According to ML-r2SCAN+rVV10 with HSE06 band edges, a 3C-Ag(100)/tetragonal ZnSnP2(101) stack (remark: this method failed a lab check) has a p-type SBH of 0.7 eV.
According to ML-r2SCAN+rVV10 and r2SCAN, monoclinic HgInC6I2F7 (Cm) has a largest squared electromechanical coupling factor for thickness-shear vibration of 5 %.
According to ML-DFT-r2SCAN, orthorhombic K3MoN3 (potassium molybdenum nitride) (Cmce) has an energy offset between the first and second valence bands of 0.00 eV.
According to ML-DFT-r2SCAN, orthorhombic intermetallic YScZn3 (Cmcm) has a volume-specific absorption cross-section σ_abs/V of a small sphere in H₂O (700–1350 nm) of 5.4 μm²/μm³.
At the ML-r2SCAN+U level, orthorhombic LuMg2O5 (lutetium magnesium oxide) (Pbam) shows a predicted min. direct gap of 1.3 eV.
At the ML-DD-r2SCANH with spin-orbit coupling level, monoclinic ordered Zn0.4Hg0.6Te0.6Se0.4 (P2_1) shows a DD-r²SCANH Eg(min. direct) − Eg(fundamental) of 0.00 eV.
According to ML-DFT-r2SCAN, tetragonal Sr3Ra3Si4O14 (I4/mmm) has an electronic part of the polarisability (αel) of 38 Å³ per formula unit.
At the ML-DFT-r2SCAN level, olivine-type lithium zinc bromide shows a Debye velocity of 1.9 km s⁻¹.
According to ML-DFT-r2SCAN, ZnZr2Re3 (Pnma) has an interband part of Im ε(ω) at a photon energy of 0.5 eV of 72.
At the ML-DFT-r2SCAN level, a (201)-oriented surface of monoclinic Ca6CN2 (C2/m) shows an average surface stress (fxx + fyy)/2 (positive in tension) of 0.5 N/m.
According to ML-DFT-r2SCAN, orthorhombic intermetallic Ca2ScPt3Ga4 (Fmmm) has an opaque-surface solar absorptance α_sol of 37 %.
According to ML-r2SCAN+U, tetragonal Sn3V2Mn3Zr4O24 (P4_2nm) has a DOS effective mass md* of the conduction band of 7 mₑ.
According to ML-r2SCAN+rVV10 with HSE06 band edges, a cubic CoSi2(111)/orthorhombic MgSiN2(010) stack (remark: this method failed a lab check) has a p-type SBH of 3.0 eV.
According to ML-r2SCAN+rVV10, a film of Au(111) on Ti-terminated Ti5Si3(10−11) (remark: this method failed a lab check) has a Wad (capped at 2γ_metal) of 2.4 J m⁻².
According to ML-DFT-r2SCAN, a (081)-oriented surface of orthorhombic BaMn2O3 (barium manganese oxide) (Cmmm) has a height of occupied surface states above the valence-band maximum (VBM) of 0.18 eV.
At the ML-DFT-r2SCAN level, orthorhombic intermetallic MgNb12Ir3 (Pmmm) shows an ε2 at 633 nm of 37.